Machine-learning estimates, not calculations

- Fm-3m ThGe(100) on top of P4₂/mmc PtS(101): surrogate r²SCAN+rVV10 (remark: this method failed a lab check: work of separation) work of separation 1.98 J/m²
- Pm-3n Mo3Ge(110) on F-43m InP(110): surrogate r²SCAN+rVV10 (remark: this method failed a lab check: work of separation) work of separation 3.29 J/m²
- Ga(010)–IrSi(011) interface: surrogate r²SCAN+rVV10 (remark: this method has passed no lab check, and failed one on pairs that react) work of separation 2.42 J/m²
- P-3m1 Li2CeN2(0001) on Fm-3m NaI(100): surrogate r²SCAN+rVV10 work of separation 0.27 J/m²
- Fd-3m ZnAl2S4(110) on P4/nmm BiOBr(001): surrogate r²SCAN+rVV10 work of separation 0.22 J/m²
- P2₁3 CoSi(100) on top of Fm-3m NaCl(100): surrogate r²SCAN+rVV10 (remark: this method failed a lab check: work of separation) work of separation 0.38 J/m²
- Pa-3 MgTe₂(100) on top of P2₁ HfZrO₄(001) [ferroelectric hafnia (100)]: surrogate r²SCAN+rVV10 work of separation 0.8 J/m²
- Imm2 Cu2GeTe3(010) on F-43m AlSb(100): surrogate r²SCAN+rVV10 (remark: this method failed a lab check: work of separation) work of separation 0.8 J/m²
- Au(111)–ScB₂(10−11) interface: surrogate r²SCAN+rVV10 (remark: this method has passed no lab check, and failed one on pairs that react) work of separation 2.69 J/m²
- Ga(010)–SnO₂(101) interface: surrogate r²SCAN+rVV10 (remark: this method failed a lab check: a work of adhesion's change between two substrates) work of separation 2.03 J/m²
- Fm-3m YN(100) on top of F-43m ZnTe(110): surrogate r²SCAN+rVV10 work of separation 0.5 J/m²
- P-31m Ta₂N(0001) on top of Fd-3m LaNi₂(111): surrogate r²SCAN+rVV10 work of separation 3.3 J/m²
- P-3m1 Ag2BaS2(0001) on P-3m1 La2O3(01-11): surrogate r²SCAN+rVV10 work of separation 0.78 J/m²
- I4/mmm Pa(101) on top of Fm-3m Ag(111): surrogate r²SCAN+rVV10 work of separation 2.6 J/m²
- R3m GeTe(11-20) on top of Pbca PdSe₂(001): surrogate r²SCAN+rVV10 work of separation 0.4 J/m²
- Fm-3m ZrC(100) on top of P4₂/mmc PtS(110): surrogate r²SCAN+rVV10 (remark: this method failed a lab check: work of separation) work of separation 1.74 J/m²
- CoAl(110) on MoN-ended MoN(11−20) (δ-MoN structure): surrogate r²SCAN+rVV10 (remark: this method has passed no lab check, and failed one on pairs that react) work of separation 3.28 J/m²
- Pm-3m NdCd(100) on top of P6₃mc ZnO(11-20): surrogate r²SCAN+rVV10 (remark: this method failed a lab check: work of separation) work of separation 3.37 J/m²
- P4/mmm FePt(100) on top of I-42d CuGaSe₂(110): surrogate r²SCAN+rVV10 (remark: this method failed a lab check: work of separation) work of separation 1.72 J/m²
- R-3 Pd₂₀Te₇(11-20) on top of F-43m AgI(110): surrogate r²SCAN+rVV10 (remark: this method failed a lab check: work of separation) work of separation 0.82 J/m²
- I4/mmm Sm₂O₂Te(103) on top of P-4m2 InGaAs₂(100) [zincblende (110)]: surrogate r²SCAN+rVV10 work of separation 0.68 J/m²
- I4₁/amd HfSiO₄(101) on top of P4₂/nmc ZrO₂(100): surrogate r²SCAN+rVV10 work of separation 2.31 J/m²
- Pm-3m PdCu3(110) on C2/c BiO2(100): surrogate r²SCAN+rVV10 (remark: this method failed a lab check: work of separation) work of separation 1.7 J/m²
- Fm-3m Cu(110) on top of P-4m2 CdZnTe₂(001) [zincblende (100)]: surrogate r²SCAN+rVV10 (remark: this method failed a lab check: work of separation) work of separation 1.25 J/m²
- P6/mmm LaGa₂(10-12) on top of Pm-3m ZrRu(100): surrogate r²SCAN+rVV10 work of separation 3.57 J/m²
- P6₃/mmc CaIn₂P₂(0001) on top of Pnma TaVO₅(010): surrogate r²SCAN+rVV10 work of separation 1.18 J/m²
- Pnma LaScO₃(111) on top of R-3m KHoS₂(10-14): surrogate r²SCAN+rVV10 work of separation 1.1 J/m²
- P6₃/mmc Mg(10-11) on top of Cmcm TiSi₂(010): surrogate r²SCAN+rVV10 work of separation 1.97 J/m²
- I4/m Ti5Te4(110) on F-43m GaSb(110): surrogate r²SCAN+rVV10 (remark: this method failed a lab check: work of separation) work of separation 0.41 J/m²
- R-3m SrNiF₆(11-20) on top of Fm-3m SrS(100): surrogate r²SCAN+rVV10 work of separation 1.06 J/m²
- P-3m1 Sc₂C(0001) on top of R3m NiS(10-11): surrogate r²SCAN+rVV10 work of separation 3.58 J/m²
- P6₃/mmc Pt₂Si₃(10-10) on top of P6₃mc ZnS(10-10): surrogate r²SCAN+rVV10 (remark: this method failed a lab check: work of separation) work of separation 1.14 J/m²